Machine-learning estimates, not calculations

| Crystal | Functional | Remark | Interfacial work of separation [J m-2] |
|---|---|---|---|
| P42/n Nb3Si(110) on P63/mcm Nb5N6(10-12) | ML-r²SCAN+rVV10 | - | 4.8 |
| PtIn2 (111) [Fm-3m] grown on MnPd (001) [P4/mmm] | ML-r²SCAN+rVV10 | - | 2.5 |
| Ti(0001) on ZrSiO4(101) (zircon structure) | ML-r²SCAN+rVV10 | this method failed a lab check: a work of adhesion's change between two substrates | 2.5 |
| I41/amd Sn(100) on P-3m1 Ba5Ta4O15(0001) | ML-r²SCAN+rVV10 | this method failed a lab check: work of separation | 0.4 |
| Fm-3m LaTe(100) on Pm-3n V3Ge(110) | ML-r²SCAN+rVV10 | - | 2.1 |
| Ag2ZnSnS4 (001) [I-42m] grown on GaSb (100) [F-43m] | ML-r²SCAN+rVV10 | - | 0.7 |
| PtSi (101) [Pnma] grown on KDyS2 (0001) [R-3m] | ML-r²SCAN+rVV10 | this method failed a lab check: work of separation | 0.4 |
| I4/mmm In(101) on I-42d CuInSe2(101) | ML-r²SCAN+rVV10 | this method failed a lab check: work of separation | 0.7 |
| Th (111) [Fm-3m] grown on CoGa3 (001) [P42/mnm] | ML-r²SCAN+rVV10 | - | 3.1 |
| NaBr (100) [Fm-3m] grown on Li3N (10-10) [P6/mmm] | ML-r²SCAN+rVV10 | - | 0.3 |
| Rh (110) [Fm-3m] grown on Bi2In4S9 (100) [P21/m] | ML-r²SCAN+rVV10 | this method failed a lab check: work of separation | 1.7 |
| GdSb (100) [Fm-3m] grown on MoTe2 (0001) [P63/mmc] | ML-r²SCAN+rVV10 | this method failed a lab check: work of separation | 0.7 |